Properties predicted by machine learning.

When BaTeF6 [Fdd2] is calculated with ML-r2SCAN and HSE06, the low-frequency dielectric constant is 8.5. When CdGaPSe [R3m] is calculated with ML-r2SCAN and r2SCAN+rVV10, the low-frequency dielectric constant is 11.1. We ran ML-r²SCAN on Ba2CeTiO6 [Fm-3m] and found that its low-frequency dielectric constant is 58.4. When Sr2Ca(AsO4)2 [R-3m] is calculated with ML-r2SCAN and HSE06, the low-frequency dielectric constant is 21.2. When Mg6Cd2SeS7 [P3m1] is calculated with ML-r²SCAN, the low-frequency dielectric constant is 7.0. When Mn7SiO16 [Cmmm] is calculated with ML-r2SCAN+U, with HSE06's ε∞, the low-frequency dielectric constant is 19.5. We ran ML-r²SCAN on Sn5H8C5O3 [P4/mmm] and found that its low-frequency dielectric constant is 13.3. When Pr2YLu3O9 [Cmcm] is calculated with ML-r2SCAN and r2SCAN+rVV10, the low-frequency dielectric constant is 19.5.